1. C11H17NO5 (space group P21): ML-HSE predicted energy gap 5.6 eV
2. monoclinic Ga2AlSe3 (space group C2/m, monoclinic), neutral Al vacancy, Al-rich limit: ML-r2SCAN+rVV10 formation enthalpy 3.1 eV
3. orthorhombic KMnZrSe3 (space group Cmcm, orthorhombic): ML-r2SCAN+rVV10 predicted energy gap 0.0 eV
4. In0.625Al0.3125Ga0.0625As/CdS0.625Se0.375 on CdS0.375Se0.625(001): ML-HSE06 with spin–orbit coupling (remark: this method failed a lab check) conduction band step from In0.625Al0.3125Ga0.0625As to CdS0.625Se0.375 -0.2 eV
5. a-Al2O3–largely disordered Sr3Ag interface: ML-r²SCAN (remark: a learned potential made the glass; this method failed a lab check) EWF 3.2 eV
6. amorphous Ga0.11Ge0.23Te0.29Se0.37: ML-HSE (remark: a learned potential made the glass) predicted electronic gap not counting tail states 1.7 eV
7. RuAl(110) in contact with TeO2(100): ML-r2SCAN+rVV10 (remark: this method failed a lab check) ideal work of separation 1.5 J m⁻²
8. (001) tetragonal Pd5BiTe surface (space group P4/mmm, tetragonal): ML-RPBE Ead of H using RPBE -0.1 eV